AlBiSeO6 (P312, trigonal); ML-r²SCAN; e⁻ polaron eff. mass: 0.91 m0
La2NbIr4Ge3 (P-4m2); ML-r²SCAN; cohesive energy of the solid: 6.29 eV/atom
WLaCaO4F3 (Cc, monoclinic); ML-r2SCAN shifted to the HSE06 gap; ν_d: 38.7
CaAl2RuH8 (P-3m1); ML-r2SCAN + SOC; conduction-band spin-splitting coefficient α: 0.0000 eV Å
Sr3FeAsReO9 (P3m1, trigonal); ML-r²SCAN; energetic preference for ferromagnetism over the lowest-lying alternative ordering: -51 meV per magnetic atom
LaAl3N4 (Pmn21); ML-HSE06; total magnetic moment per atom: 0.000 μB/atom
Ba2Sb2Te (I4/mmm, tetragonal); ML-r2SCAN+rVV10; ε″(633 nm): 2.2
In2YTe2AsSe3 (Cm, monoclinic); ML-r2SCAN + SOC; valence-band spin-splitting energy: 39.13 meV
Y2TeS2 (Pnma, orthorhombic); ML-r2SCAN+rVV10; cohesive energy of the solid: 5.62 eV/atom
Cs2GeH5F (I4mm, tetragonal); ML-r²SCAN; effective mass of electrons along the crystallographic c axis: 0.71 m0
PbFr2O3 (Pnma, orthorhombic), absolute temperature 300 K; ML-r²SCAN; 90% thermal conductivity accumulation frequency: 260 cm^-1
LaCo2Ga3 (P6/mmm); ML-r²SCAN; imaginary part of the interband dielectric function at 3 eV: 13.1